Estimates, from a fitted model

For each compound: ML-estimated linear thermal expansion coefficient [ppm/°C]; ML-estimated highest zone-center phonon frequency [cm^-1]; ML-estimated thermal conductivity [W/(m K)]
ScSi0.75Ge0.25Au: 11.9 343 4.0
Pd2Sm2O7: 8.2 640 4.9
GeNb1.84Ta0.16O6 (Cc): 5.5 922 2.3
Mg2IN: 15.3 535 3.5
LaCr0.9Mg0.1O3: 8.8 723 4.4
neodymium pyrogermanate: 8.2 843 2.2
La4Zr3In2O15: 9.8 723 1.9
Ba0.02Ca0.98Si2B2O8: 8.6 1215 4.1